Surrogate-model predictions

LuRh2(100)/SnO(001) interface by ML-estimated r2SCAN+rVV10 (remark: this method failed a lab check: work of separation) -> work of separation 1.95 J/m2